Machine-learning estimates, not calculations

formula & functional & remark & work of separation [J/m²] \\
\hline
tetragonal TiAl(001) on orthorhombic Co$_2$Si(100) & estimated r2SCAN+rVV10 & - & 5.52 \\
zinc-blende BeTe(110) on ilmenite-type CaSnO$_3$(10$\bar{1}$4) & estimated r2SCAN+rVV10 & - & 1.31 \\
hexagonal Tm(0001) on MAX-phase Ti$_2$AlN(0001) & estimated r2SCAN+rVV10 & - & 3.47 \\
film of Rh(111) on RuB$_2$(210) & estimated r2SCAN+rVV10 & this method has passed no lab check, and failed one on pairs that react & 4.26 \\
film of Zn(0001) on V$_2$O$_5$(001) & estimated r2SCAN+rVV10 & this method failed a lab check: a work of adhesion's change between two substrates & 0.66 \\
hexagonal Re(0001) on tetragonal GeO$_2$(100) & estimated r2SCAN+rVV10 & this method failed a lab check: work of separation & 1.75 \\
cubic PtSn$_2$(111) on perovskite CaSnO$_3$(010) & estimated r2SCAN+rVV10 & this method failed a lab check: work of separation & 1.06 \\
Im-3m W(100) on I4/mcm CoSn2(110) & estimated r2SCAN+rVV10 & - & 3.8 \\